Machine-learning estimates for known or invented materials

Calculations on rhombohedral NaInS2(10-14) covered by monoclinic Cu2SnS3(010) with ML-r2SCAN+rVV10 with HSE06 band edges yield a conduction-band offset (film minus the substrate) of -0.6 eV.